Machine-learning estimates, not calculations

With ML-HSE06, we obtain for Al on Hf's site next to Lu on Hf's site in monoclinic HfO2 (P21/c) a complex binding energy for total charge 0 of 1.52 eV.